Machine-learning estimates for possibly hypothetical materials:

Compound	Symmetry	Theory	Estimated bandgap energy [eV]
Ta2WMo2O14	I4/m	ML-r²SCAN+rVV10	2.27
niobium rhenium silicide NbReSi	P-62m	ML-r²SCAN	0.00